These calculated values have been blurred a little, so none is exact

- 4H-SiC, Cl_C-P_C complex: approximate HSE06 (remark: Cl_C–P_C(+4) may not be converged) Fermi-level-dependent binding energy at the valence band's top -1.23 eV
- h-BN [P63/mmc], substitutional Si on the B site paired with B on the N sublattice at nearest-neighbour distance: approximate HSE06 defect-pair binding energy for B_N(0) + Si_B(+1) → B_N–Si_B(+1) 0.85 eV